triclinic PtGa2 (P1)
functional: ML-r2SCAN
longitudinal wave velocity: 4.13 km/s

triclinic Tl3Mg4Sn6O24 (P-1)
functional: ML-r2SCAN
longitudinal wave velocity: 5.52 km/s

cubic Ba2Er4BeZnSe10 (F-43m)
functional: ML-r2SCAN
longitudinal wave velocity: 3.74 km/s

cubic HfIn2 (Fd-3m)
functional: ML-r2SCAN
longitudinal wave velocity: 3.91 km/s

tetragonal Zr5SbZn4 (P4/mmm)
functional: ML-r2SCAN
longitudinal wave velocity: 4.70 km/s

triclinic CuRuO3F (P-1)
functional: ML-r2SCAN
longitudinal wave velocity: 5.62 km/s

RhAgHgSn (F-43m)
functional: ML-r²SCAN+rVV10
longitudinal wave velocity: 3.49 km/s

tetragonal ordered Cs0.5Rb0.5EuBi (P4mm)
functional: ML-r²SCAN+rVV10
longitudinal wave velocity: 2.22 km/s

Y2PtS4 (Fd-3m)
functional: ML-r²SCAN+rVV10
longitudinal wave velocity: 4.43 km/s

RaNb2F12 (P1)
functional: ML-r2SCAN
longitudinal wave velocity: 2.55 km/s

orthorhombic Sr2ZrSe4 (Pbam)
functional: ML-r²SCAN+rVV10
longitudinal wave velocity: 4.16 km/s

rhombohedral Sr4Ca2Bi2Ru (R-3m)
functional: ML-r²SCAN+rVV10
longitudinal wave velocity: 3.27 km/s